Calculated results with some random noise added

Q: What does approximate HSE06 give for B occupying one C site adjacent to a single C interstitial in diamond?
A: The binding energy of the neutral pair is 2.73 eV.

Task: estimate the approximate HSE06 result for a nearest-neighbor pair of nitrogen on the oxygen site and germanium substituting for lanthanum in A-La2O3.
Answer: binding energy of the pair in charge state 0 1.13 eV

Q: What does approximate HSE06 give for the Ga-on-Si substitution and S on the Si sublattice on neighbouring sites in diamond cubic Si (space group Fd-3m)?
A: The transition level below conduction band (+1/0) is 0.48 eV.

Q: What does approximate HSE06 give for the N vacancy directly beside O at a site normally held by N in wurtzite GaN?
A: The pair binding energy for a Fermi level at mid-gap is -0.49 eV.

Q: What does approximate r2SCAN give for diffusing Ta interstitials [0] in SiC (space group P63mc) (4H, unpaired electrons: 1)?
A: The migration energy (within the (0 0 1) plane) is 2.27 eV.

Q: What does approximate HSE06 give for a nearest-neighbor pair of Be at a B site and substitutional Be on the B sublattice in zinc-blende BAs?
A: The binding energy evaluated at the conduction band's bottom is -0.15 eV.

Q: What does approximate HSE06 give for the F_O-W_In pair in InGaZnO4 (space group P2/m) (an ordered alloy) (remark: at or just beyond a band edge in HSE06)?
A: The +2/+1 level below the conduction band minimum is -0.28 eV.

Q: What does approximate HSE06 give for La at a Hf site beside C substituting for O in Hf0.5Zr0.5O2 in hafnia's polar orthorhombic form, with Hf and Zr in alternate (001) planes?
A: The +1/-1 charge-state transition energy above the VBM is 3.37 eV.